Learned estimates of DFT results for materials that may not exist.

InYO3 on top of WSe2 monolayer
functional: ML-r²SCAN with hybrid band edges
remark: a learned potential made the glass; this method failed a lab check
electron barrier height: 0.42 eV

perovskite SrRhO3 [Pnma]
functional: ML-r²SCAN
formation enthalpy: -1.84 eV per atom

SiO2/HfO2 (amorphous, oxide dipole layer with Sr/V = 50/50)
functional: ML-r²SCAN
remark: a learned potential made the glass; this method failed a lab check; the HfO2 is largely crystalline
threshold-voltage change (ΔV_TH): -0.622 V

Ca5Au2/4H-SiC(000-1)
functional: ML-r²SCAN
interfacial energy: 1.40 J m-2